Surrogate-model predictions

## BaBr2(100)/CaTe(100)
estimated r2SCAN+rVV10 results
work of interfacial separation: 0.42 J/m2